Rough figures, taken from calculations and perturbed at random.

Method: approximate r2SCAN meta-GGA; property: upper limit on E_mig for 3D diffusion; structure: diffusion of Si-site P via Si vacancies in 4H-SiC (+1 charge state) (remark: The program warned of excitonic_instability at the lowest form or on the highest hop, so an electronic state may not be the lowest; At the highest saddle the closed shell isn't the lowest electronic state; If the spin changes on the way, to 2 unpaired electrons, the barrier in r2SCAN could be as low as 5.53 eV; If the spin changes on the way, to 2 unpaired electrons, the barrier in HSE06 could be as low as 6.24 eV); value: about 6.72 eV.
Note that the approximate r2SCAN meta-GGA upper limit on E_mig for 3D diffusion for diffusion of Ga-site Be via Ga vacancies in wurtzite GaN (-4 charge state) (remark: The guest and the vacancy have formal charges of one sign, so they may repel, and be kept together only by the definition) is about 2.36 eV.
With the approximate r2SCAN meta-GGA functional, the upper bound to the energy barrier for 2D migration in the (1 0 0) plane for interstitial Pt diffusion in orthorhombic Si2N2O (neutral) works out to 3.6 eV.
Entry for Ti migration by the vacancy mechanism in ZnO (P63mc, wurtzite, on Zn's site, paired with a vacancy of Zn, charge 0): approximate r2SCAN meta-GGA upper limit on E_mig for 3D diffusion = 1.9 eV.
With approximate r2SCAN meta-GGA, the upper limit on E_mig for 3D diffusion for Fe migration by the interstitial mechanism in SiC (P63mc, 4H, charge 0, unpaired electrons: 2) is 2.76 eV.
The entry for Sb migration by the vacancy mechanism in SiC (P63mc, 4H, on Si's site, paired with a vacancy of Si, charge -2, unpaired electrons: 1) records the approximate r2SCAN meta-GGA upper limit on E_mig for 3D diffusion as 3.6 eV.
The upper limit on E_mig for 3D diffusion that approximate r2SCAN meta-GGA assigns to interstitial Pd diffusion in α-quartz GeO2 (neutral) is about 0.93 eV.
Turning to Zn migration by the interstitial mechanism in GeO2 (P42/mnm, rutile, charge +2), the approximate r2SCAN meta-GGA upper limit on E_mig for 3D diffusion amounts to 2.5 eV.
In the case of interstitial Cu diffusion in orthorhombic YF3 (+1 charge state), the upper limit on E_mig for 3D diffusion from approximate r2SCAN meta-GGA is about 0.4 eV.
The predicted upper limit on E_mig for 3D diffusion for interstitial Ca diffusion in wurtzite ZnO (+2 charge state) (remark: In r2SCAN a form with the displaced host atom further from the guest, or the host further rearranged, lies up to 0.3 eV below the lowest compact form), using approximate r2SCAN meta-GGA, is about 0.49 eV.
Based on approximate r2SCAN meta-GGA, the upper limit on E_mig for 3D diffusion for P migration by the interstitial mechanism in HfO2 (P21/c, monoclinic, charge -1) is estimated at about 1.73 eV.
What does approximate r2SCAN meta-GGA give for the upper limit on E_mig for 3D diffusion of interstitial W diffusion in wurtzite AlN (+2 charge state, unpaired electrons: 2)? 1.93 eV.
Applied to interstitial Al diffusion in rutile TiO2 (+3 charge state), approximate r2SCAN meta-GGA gives the upper limit on E_mig for 3D diffusion as 1.68 eV.
